cubic ordered Sc2Br0.8Cl1.2N (#215) by ML-r2SCAN+rVV10 -> intensity reflection coefficient at 650 nm 18.5 %
rhombohedral Mg2Fe16Ga (#160) by ML-r²SCAN -> intensity reflection coefficient at 650 nm 56.8 %
orthorhombic Rh6CuAl5 (#47) by ML-r²SCAN -> intensity reflection coefficient at 650 nm 53.2 %
tetragonal ZrRu4Ga6 (#121) by ML-r²SCAN -> intensity reflection coefficient at 650 nm 54.0 %
cubic LaMgAgGe (#216) by ML-r²SCAN -> intensity reflection coefficient at 650 nm 51.1 %
tetragonal K4In3Ni14Pt3 (#123) by ML-r²SCAN -> intensity reflection coefficient at 650 nm 58.4 %
orthorhombic Mg6Ni (#63) by ML-r²SCAN -> intensity reflection coefficient at 650 nm 79.3 %
tetragonal La2PtAu3Sn4 (#115) by ML-r²SCAN -> intensity reflection coefficient at 650 nm 56.0 %
cubic CaMgPt4 (#216) by ML-r²SCAN -> intensity reflection coefficient at 650 nm 61.3 %
Mn3ZnCr4Pd16Au8 (P4/mmm) by ML-r²SCAN -> intensity reflection coefficient at 650 nm 61.2 %
trigonal ordered Ba0.5Ca0.5AgAs (#164) by ML-r²SCAN -> intensity reflection coefficient at 650 nm 43.4 %
trigonal Ir2CuAl6 (#156) by ML-r²SCAN -> intensity reflection coefficient at 650 nm 56.1 %
monoclinic CaY3FeCo2 (#12) by ML-r²SCAN -> intensity reflection coefficient at 650 nm 52.8 %
hexagonal CaVN2 (#194) by ML-r²SCAN -> intensity reflection coefficient at 650 nm 33.3 %
orthorhombic La3ScSn2 (#71) by ML-r²SCAN -> intensity reflection coefficient at 650 nm 48.9 %
orthorhombic Rh5Si3 (#55) by ML-r²SCAN -> intensity reflection coefficient at 650 nm 55.8 %